Estimates, from a fitted model

For each compound: ML-estimated enthalpy of formation [eV per atom]; ML-estimated fusion temperature [kelvin]; ML-estimated Debye temperature [kelvin]; ML-estimated highest optical phonon frequency [cm^-1]; ML-estimated H_V [GPa]
Cs4LaMg2H11 | -0.41 868 232 1267 2.31
Si2I5N | -0.46 440 110 910 1.26
Tm2NiSi6 | -0.58 1566 469 414 7.9
HfBr4 | -1.58 685 118 260 0.69
V2TeO6 | -2.03 1318 405 887 6.5
Sr2Sb2Te3O2 | -1.48 1133 193 534 1.73
Ce3Ni | -0.23 770 144 186 1.14
CaSi3 | -0.29 1229 511 423 6.1
Pt0.09Cu0.91O | -0.75 1336 336 592 4.63
Cs2SiS3 | -1.39 993 150 624 1.14
RbAgTe | -0.70 1072 159 132 0.67
CeOs | -0.30 1857 167 214 3.31
Ba3Gd6SiTe14 | -1.56 1515 174 250 2.04
B2Se3 | -0.23 762 204 903 3.00
YbCd2 | -0.35 1012 183 140 1.57
Co3Se2 | -0.25 1246 309 287 3.27
SrPtP2O8 | -2.27 1315 386 1124 7.7
Co2Bi6S11 | -0.36 1016 203 320 1.71
GdSc | -0.12 1533 224 169 0.84
Sc5B3 | -0.59 1781 525 536 7.3
Zn2PCl (Pna2_1, #33) | -0.79 1101 275 363 2.80
Na8SiTe6 | -0.91 961 167 353 0.97
Rb2Pd3 | -0.06 967 159 223 1.32
V8Ir | -0.24 2043 424 318 5.7